Surrogate-model predictions for real and hypothetical materials:

LiAuSn [P63/mmc] | ML-r²SCAN | colour CIELAB (L*) 85.0